# Surrogate-model predictions for real and hypothetical materials (not first-principles results)

Compound & Space group & Theory & Estimated energy band gap [eV] \\
\hline
Al4 Au3 Fe6 Ga8 Sn3 & P1 & ML-DFT (r2SCAN) & 0.0 \\